ML estimates (not simulated directly):

At the ML-DFT (r2SCAN) level, CN3O2Ti6 [C2/m] shows a predicted band-gap energy of 0.00 eV.

At the ML-r2SCAN+rVV10 with HSE06 band edges level, AgInS2(101) (I-42d) on top of KO(111) (Cmce) shows a VBM of AgInS2 relative to KO of -0.72 eV.

According to ML-r2SCAN+rVV10 with HSE06 band edges, single-layer GaS in contact with Ru(10-10) (remark: this method failed a lab check) has a φBn of 0.90 eV.

At the ML-r2SCAN+rVV10 level, a (001)-oriented surface of As2Ni2Sr [P4/nmm] shows an E_surf of 1.17 J/m2.

At the ML-r2SCAN+rVV10 level, Cd(0001)/GaPO4(01−12) (remark: this method failed a lab check) shows a reversible work per unit area to separate the interface into two free surfaces of 0.52 J/m2.

According to ML-DFT (r2SCAN), F6HfPd [P-31c] has an electron effective mass of 47 m₀.

According to ML-DFT (r2SCAN), amorphous Al52Co26Ge22 oxide (remark: a learned potential made the glass) has a DC dielectric constant of 9.5.

At the ML-DFT (r2SCAN) level, Ni5P5Zn3Zr8 [C2/m] (remark: without LO-TO splitting) shows a highest optical phonon frequency at Γ of 374 cm^-1.

According to ML-hybrid DFT (HSE06), Ca4OPSb [I4mm] has a high-frequency dielectric constant of 6.86.

At the ML-r2SCAN+rVV10 with HSE06 band edges level, K2SiF6(110) (Fm-3m) on top of Mg3NF3(100) (Pm-3m) shows a VBM of K2SiF6 relative to Mg3NF3 of -4.97 eV.

At the ML-DFT (r2SCAN) level, the (100) surface of PbMg2S4 [Pnma] shows a ΔE_H2O* (r2SCAN) of -0.87 eV.

According to ML-r2SCAN with hybrid band edges, amorphous HfMgS3 on monolayer WSe2 (remark: a learned potential made the glass; this method failed a lab check) has a conduction band offset (HfMgS3 relative to WSe2) of 1.05 eV.